We used a machine-learned model to estimate what the named method would give for every value below; these are not calculations or measurements. Some random noise has been added.

The relaxed separation energy per unit area that ML-predicted r²SCAN assigns to Cd(0001) on LiNbO₃(11-20) with B at a coverage of 1/3 ML between them (remark: not checked against measurements) is 0.22 J m⁻².
In the case of Pt(001) on RuO₂(110) with Cl at a coverage of 0.85 ML between them (remark: this method has passed no lab check, and failed one on pairs that react), the work of separation after relaxation from ML-predicted r2SCAN+rVV10 is 1.3 J m⁻².
We report the ML-predicted r2SCAN+rVV10 work of separation for the Ta(110)-on-AlF₃(01-12) interface carrying 5.2 atoms of P per square nanometre (remark: this method failed a lab check: a work of adhesion's change between two substrates) as 1.06 J m⁻².
Within ML-predicted r2SCAN+rVV10, the impurity-modified work of separation for a film of Sn(100) on β-silicon nitride-structured Si₃N₄(0001) with 2.7 O atoms per square nanometre at the interface (remark: this method failed its lab check) comes to about 1.10 J m⁻².
This section concerns the Ir(001)/TiO2-ended BaTiO₃(001) junction incorporating 1.4e15 atoms/cm² of H (remark: this method failed a lab check: a work of adhesion's change between two substrates), whose work of separation (relaxed, with the impurity staying on whichever surface gives the lower energy) in ML-predicted r2SCAN+rVV10 is about 0.80 J m⁻².
If ML-predicted r2SCAN+rVV10 is used for the Ca(111)/TaN-ended Ta₂N(-12-11) junction incorporating a sheet density of 1.2e15 Cr atoms per cm² (remark: this method has passed no lab check, and failed one on pairs that react), the resulting work of separation after relaxation is about 2.45 J m⁻².
This section concerns Cd(0001)/B-ended Ta₂B(001) with O at an areal density of 7.0 nm^-2 between film and substrate (remark: this method has passed no lab check, and failed one on pairs that react), whose impurity-modified work of separation in ML-predicted r2SCAN+rVV10 is 1.0 J m⁻².
In this work, the relaxed separation energy per unit area for Rh(001)/La₂SiO₅(-101) with O at a coverage of 0.20 ML between film and substrate (remark: not checked against measurements) at the ML-predicted r²SCAN level is 0.7 J m⁻².
Within ML-predicted r2SCAN+rVV10, the relaxed separation work for the interface between Bi(0001) and Sc-ended ScB₂(0001) containing 4.5e14 F atoms per square centimetre (remark: this method has passed no lab check, and failed one on pairs that react) comes to 0.82 J m⁻².
